Estimates from a network trained on simulations for materials that may not exist

Sc2Ti5O13 (Cmcm) was studied in ML-r2SCAN meta-GGA, where its optical permittivity ε_opt equals 5.31.